Rough figures, taken from calculations and perturbed at random

compound & symmetry & case & method & remark & result \\
\hline
wurtzite gallium nitride & - & Li$_\text{Ga}$–S$_\text{N}$ complex & approximate HSE & - & acceptor ionization energy (0/-) 0.47 eV \\
α-quartz silica & P3$_{2}$21 & Mg$_\text{Si}$–H$_\text{i}$ complex & approximate HSE & the host may rearrange around Mg_Si–H_i(+2); the host may rearrange around Mg_Si–H_i(+1) & ε(2+/+) − E$_{v}$ 0.6 eV \\
sapphire (alumina) & - & Si$_\text{Al}$–Zr$_\text{Al}$ complex & approximate HSE & - & ε(2+/0) − E$_{v}$ 4.62 eV \\
cubic diamond (carbon) & - & Sn$_\text{C}$–C$_\text{i}$ complex & approximate HSE & Sn_C–C_i(0) may not be converged; Sn_C–C_i(-1) may not be converged & acceptor ionization energy (0/-) 2.77 eV \\